Machine-learning estimates, not calculations

Formula & Space group & System & Method & Result \\
\hline
cubic InP & F-43m & P_In-Y_In complex & ML-predicted HSE06 & charge-neutral pair binding energy 0.25 eV \\
orthorhombic Si2N2O & - & nearest-neighbour pair of As substituting for N and one W atom in place of a host Si atom & ML-estimated HSE06 & binding energy in the neutral charge state 0.9 eV \\
monoclinic HfO2 & - & complex of a Si_O substitution and Zr replacing a Hf atom & ML-HSE06 & binding energy of the complex formed via Si_O(-1) + Zr_Hf(0) → Si_O–Zr_Hf(-1) 0.16 eV \\
α-quartz SiO2 & - & complex of Ag on the Si site and a K_i interstitial & ML-HSE06 & energy released by the reaction Ag_Si(-1) + K_i(+1) → Ag_Si–K_i(0) 2.26 eV \\
α-Al2O3 & - & first-neighbour pair formed by Na at a site normally held by Al and Li substituting for Al & ML-predicted HSE06 & pair binding energy at total charge -2 0.79 eV \\
c-BAs & - & nearest-neighbour configuration of the Li interstitial and Al substituting for B & estimated HSE06 & binding energy (positive if they attract) (Fermi level at mid-gap) 0.15 eV \\
diamond cubic Si & Fd-3m & C at a site normally held by Si as a nearest neighbour of the Si_i defect & ML-estimated HSE06 & equilibrium binding energy at the conduction band's bottom 1.48 eV \\
cubic CdTe & - & single Zn atom replacing Cd with Be on the Cd sublattice as its nearest neighbour & ML-estimated HSE06 & binding energy associated with Be_Cd(0) + Zn_Cd(0) → Be_Cd–Zn_Cd(0) 0.04 eV \\